Estimates for ideal, clean interfaces

| Compound | Method | Remark | Separation work [J/m²] |
|---|---|---|---|
| rhombohedral PdCoO2 (01-15)/cubic Rb2TeCl6 (100) interface | estimated r2SCAN+rVV10 | this method failed a lab check: work of separation | 0.59 |